Compound; Functional; Remark; Valence band lineup (film measured from the substrate) [eV]
tetragonal CuGaSe₂(101) covered by cubic CdTe(100), fit 2; ML-r2SCAN+rVV10 with HSE06 band edges; -; 0.0
β-PbF₂(111) covered by SiO₂(001) (P4₁2₁2); ML-r2SCAN+rVV10 with HSE06 band edges; -; -1.3
cubic AlP(110) covered by TiSi2-type RuAl₂(001); ML-r2SCAN+rVV10 with HSE06 band edges; -; 1.7
Pnma BaCl2(001) on F-43m InSb(111)A; ML-r2SCAN+rVV10 with HSE06 band edges; -; -3.6
Pc Ag2ZnSiS4(010) on Cmcm Gd3NbO7(111); ML-r2SCAN+rVV10 with HSE06 band edges; 4f levels left out; 1.4
orthorhombic LaInO₃(100) covered by cubic GaP(110); ML-r2SCAN+rVV10 with HSE06 band edges; -; 2.5
P-62m CaAgP(10-10) on Fm-3m SnTe(111); ML-r2SCAN+rVV10 with HSE06 band edges; -; 0.2
R-3c TeO3(10-11) on Cc Cu2SnS3(010); ML-r2SCAN+rVV10 with HSE06 band edges; -; -2.6
rhombohedral RbDyO₂(101̄4) covered by monoclinic HfSe₃(001); ML-r2SCAN+rVV10 with HSE06 band edges; 4f levels left out; 0.1
stannite Ag₂ZnSnS₄(110) covered by rhombohedral ScCl₃(0001); ML-r2SCAN+rVV10 with HSE06 band edges; -; -2.6
cubic ZnAl₂O₄(100) covered by cubic GaAs(100); ML-r2SCAN+rVV10 with HSE06 band edges; -; 3.4
cubic C(110) covered by orthorhombic Zn₂SnO₄(001) [spinel (100)], fit 2; ML-r2SCAN+rVV10 with HSE06 band edges; -; -0.9
antiperovskite Sr₃BiN(110) covered by hexagonal CdSe(101̄0); ML-r2SCAN+rVV10 with HSE06 band edges; -; -1.8
cubic ScAuSn(100) covered by PbFCl-type BaHCl(001); ML-r2SCAN+rVV10 with HSE06 band edges; -; -3.5
I4/mmm Ba4Sb2O(101) on Ima2 Sr2In2O5(100); ML-r2SCAN+rVV10 with HSE06 band edges; -; 1.4
monoclinic SrNb₂O₆(101) covered by hexagonal CdS(112̄0); ML-r2SCAN+rVV10 with HSE06 band edges; -; 1.7
Pnma SrHfO3(010) on Pnma Sr2Si(001); ML-r2SCAN+rVV10 with HSE06 band edges; -; -4.4
orthorhombic Ge₂ON₂(110) covered by rhombohedral RbLuO₂(101̄4); ML-r2SCAN+rVV10 with HSE06 band edges; -; 0.6
Fm-3m KCl(110) on P4/ncc Sr3SiO5(110); ML-r2SCAN+rVV10 with HSE06 band edges; -; -2.4
I4/mcm Ba3SiO5(110) on I41/amd BaCu2O2(001); ML-r2SCAN+rVV10 with HSE06 band edges; -; -0.9
monoclinic TaON(100) covered by rhombohedral GeTe(112̄0); ML-r2SCAN+rVV10 with HSE06 band edges; -; 2.8
I4mm Pb2ZrTiO6(110) [perovskite (100)] on R-3 ZnSnF6(01-12); ML-r2SCAN+rVV10 with HSE06 band edges; -; 5.1
monoclinic V₂O₅(001) covered by cubic ZrO₂(111); ML-r2SCAN+rVV10 with HSE06 band edges; -; 1.9
I-42d CuAlSe2(110) on P4/nmm WO3(001); ML-r2SCAN+rVV10 with HSE06 band edges; -; 1.8